At the ML-DFT (r2SCAN) level, YMgCu2Sr2 (space group P-3m1) shows an absorption cross section per unit volume of a small sphere in water from 400 to 700 nm of 38.2 μm²/μm³.
According to ML-r2SCAN+rVV10, tin silver selenide (Sn3AgSe6) (space group P2_1/m) has a largest principal plasma frequency of 2.45 eV.
According to ML-DFT (r2SCAN), ScCoGe2 (space group Pbam) has a spin polarisation P(E_F) of 3 %.
At the ML-r2SCAN+rVV10 level, zirconium tantalum oxide (Zr15TaO32) (space group I222) shows a θ_Debye of 514 K.
At the ML-r2SCAN+rVV10 with HSE06 band edges level, HgCdTe2(100) [P-4m2] [zincblende (110)] on CdS(110) [F-43m] shows a CBM of HgCdTe2 relative to CdS of -0.51 eV.
At the ML-DFT (r2SCAN) level, ScNbMn2Ni4 intermetallic (space group P4/mmm) shows a magnetic polarization J of 0.962 T.
According to ML-DFT (r2SCAN), Zn2Si2As3P (space group C2) has a c_v at 298 K of 0.398 J/g·K.
According to ML-r2SCAN+rVV10, Ba2SnTe2S2 (space group P2_1/c) has a predicted direct-gap volume deformation potential a_V of 2.21 eV.
According to ML-DFT-PBEsol, LaCoIr intermetallic (space group P4/nmm) has an abs((N_↑ − N_↓)/(N_↑ + N_↓)) at E_F of 2.5 %.
At the ML-DFT (r2SCAN) level, Ir5Au6Ag intermetallic (space group Immm) shows a percentage of solar radiation absorbed by an opaque slab of 28.7 %.
According to ML-r2SCAN+U, magnesium strontium oxide (Mg31SrO32) (space group Pm-3m) (temperature: 300 K) has a phonon thermal diffusivity D_ph of 6.0 mm²/s.
At the ML-DFT (r2SCAN) level, CaSn2 intermetallic (space group Fd-3m) shows a dip reflectance of 47.2 %.